In place of calculations or measurements, all entries below give a machine-learned model's estimate of what the named method would yield. Some random noise has been added.

Question: For a single H interstitial at the boundary between Si(111) and a film of HfIr$_3$ (remark: an idealized interface), what is the segregation energy (final minus initial energy as the dopant leaves the semiconductor interior for the best interface site) in ML-estimated DFT (r2SCAN)? Answer: -1.37 eV.
For a system consisting of interstitial Ta in the interfacial region of Ta (bcc)/Ge(110) (remark: an idealized interface), the ML-estimated DFT (r2SCAN) interfacial segregation energy (energy at the preferred interface site, taking the semiconductor interior as zero) is -4.7 eV.
As for substitutional Se on the Ge site where V$_3$Ge meets Ge(110) (remark: an idealized interface), the segregation energy (negative when the best interface site is more stable than a site inside the semiconductor) with ML-estimated DFT (r2SCAN) comes out at -2.6 eV.
Evaluating the best-site segregation energy (interface minus semiconductor interior) for interstitial Cu in the interfacial region of W/Si(111) (remark: an idealized interface) with ML-estimated DFT (r2SCAN) gives about -1.2 eV.
